Learned estimates of DFT results for real and hypothetical materials (not simulated directly):

crystal  method  remark  formation energy [eV/atom]
non-crystalline W0.7Zr0.11Ge0.19  ML-r²SCAN  a learned potential made the glass  0.27